A fitted model's guesses for possibly hypothetical materials (not simulated directly)

ML-DFT (r2SCAN) predicts that monoclinic Sr2VN3 in C2/c, No. 15 has a K/G of 2.0.